Estimated by a model fitted to DFT

We ran ML-r2SCAN+rVV10 on Ti9Se2 (010) on Os (0001) and found that its W_sep is 3.58 J/m².